ML estimates for materials that may not exist (not simulated directly)

crystal  space group  case  theory  remark  defect formation energy ΔHD,q (q = -1, EF = EV) [eV]
Hf3Zn3Sb2N4  Pc  N vacancy, in the growth that favours it most  ML-r2SCAN with HSE06 band edges  further charges may be stable  2.84